# ML estimates for possibly hypothetical materials

La4N2SeS2 (20-1) (space group C2/m, no. 12) by ML-r2SCAN => ionisation energy 4.78 eV
Ni5SnO4(AlO3)2 (110) (space group Pnma, no. 62) by ML-r2SCAN+U => ionisation energy 5.33 eV
BaAlO2(O2) (space group C2221, no. 20), (100) slab by ML-r2SCAN+rVV10 => ionisation energy 5.18 eV
ScInS3 (11-20) (space group R3m, no. 160) by ML-r2SCAN => ionisation energy 6.17 eV
In2SeSCl2 (010) (space group P2/c, no. 13) by ML-r2SCAN+D4 => ionisation energy 7.17 eV
Ga2AlSb3 (010) (space group Imm2, no. 44) by ML-r2SCAN+rVV10 => ionisation energy 4.81 eV
CuO (10-11) (space group P-31m, no. 162) by ML-r2SCAN => ionisation energy 5.37 eV
Tl4SnGe3Se12 (2-1-11) (space group P31, no. 144) by ML-PBEsol => ionisation energy 5.32 eV
ScAlO3 (121) (space group Pnma, no. 62) by ML-r2SCAN => ionisation energy 6.98 eV
Rb3AuTe (10-1) (space group P21/m, no. 11) by ML-r2SCAN => ionisation energy 2.98 eV
KFeO2 (01-12) (space group R-3m, no. 166) by ML-r2SCAN+U => ionisation energy 3.48 eV
Cd2ZnTe2S (100) (space group Cmc21, no. 36) by ML-r2SCAN+rVV10 => ionisation energy 5.78 eV
Sr2HfZrN4 (001) (space group Pmma, no. 51) by ML-r2SCAN => ionisation energy 2.41 eV
MnSc2O4 (311) (space group Fd-3m, no. 227) by ML-r2SCAN+U => ionisation energy 4.37 eV
SnCdZrS4 (space group P4122), (110) surface by ML-r2SCAN => ionisation energy 5.31 eV
Pb3In2Sn3S12 (space group Pmc21), (010) surface by ML-r2SCAN+rVV10 => ionisation energy 6.11 eV